ML estimates for possibly hypothetical materials (not first-principles results)

formula, symmetry, system, method, ionization energy [eV]
Ba3B2Se6, R-3c, (0001) surface, ML-DFT (r2SCAN), 5.02
Ta3O6P, Pa-3, (100) surface, ML-DFT (r2SCAN), 6.05